{"formula": "(121)-oriented Na3Y4Al8Co3 surface", "sg": "Immm, No. 71", "xc": "ML-DFT (r2SCAN)", "work function Φ [eV]": 3.17}